Surrogate-model predictions

Formula; Theory; Remark; Result
SiGe (110) [F-43m]/BAs (110) [F-43m]; estimated r²SCAN+rVV10; -; separation work 1.97 J m-2
Cu₂GeTe₃ (010) [Imm2]/Y₄C₅ (110) [Pbam]; estimated r²SCAN+rVV10; -; separation work 1.34 J m-2
Pm-3m MgAu(110) on Pm-3m Ba3SnO(100); estimated r²SCAN+rVV10; -; separation work 1.3 J m-2
LaS (100) [Fm-3m]/LaAsTe (100) [Pnma]; estimated r²SCAN+rVV10; this method failed a lab check: work of separation; separation work 1.14 J m-2
TaP (103) [I4₁md]/TaB (010) [Cmcm]; estimated r²SCAN+rVV10; -; separation work 4.89 J m-2
RuSe₂ (100) [Pa-3]/InP (110) [F-43m]; estimated r²SCAN+rVV10; -; separation work 1.07 J m-2
Ta₂C (0001) [P-3m1]/Pt₃Ge (101) [I4/mcm]; estimated r²SCAN+rVV10; -; separation work 5.39 J m-2
ScB₂ (11-20) [P6/mmm]/HfB₂ (10-11) [P6/mmm]; estimated r²SCAN+rVV10; -; separation work 3.7 J m-2
TiAl(101) on Mg-ended KMgF3(001) (cubic perovskite structure); estimated r²SCAN+rVV10; this method failed a lab check: a work of adhesion's change between two substrates; ideal work of separation (W_sep) 0.72 J m-2
CuZn (110) on top of NiSi (111); estimated r²SCAN+rVV10; this method has passed no lab check, and failed one on pairs that react; ideal work of separation (W_sep) 2.94 J m-2
Bi₂OS₂ (001) [P4/nmm]/Ag₂ZnSnS₄ (001) [I-42m]; estimated r²SCAN+rVV10; -; separation work 0.53 J m-2
Cd (0001) on top of W-terminated W₂B (001); estimated r²SCAN+rVV10; this method has passed no lab check, and failed one on pairs that react; ideal work of separation (W_sep) 2.62 J m-2